compound  functional  remark  interface separation energy [J m⁻²]
LuRh₂(111) (Fd-3m) grown on Si(110) (Fd-3m), fit 2  ML-r2SCAN+rVV10  this method failed a lab check  4.02
HfRu(110) (Pm-3m) grown on InS(101) (Pnnm)  ML-r2SCAN+rVV10  this method failed a lab check  2.54
Pm-3m RbCaF3(110) on Fm-3m SnTe(100)  ML-r2SCAN+rVV10  this method failed a lab check  0.36
KMgF₃(110) (Pm-3m) grown on Cu(110) (Fm-3m), fit 4  ML-r2SCAN+rVV10  this method failed a lab check  0.79